ZnV2O6 (P-1) / ML-HSE06, on the structure from r²SCAN / electronic permittivity: 4.7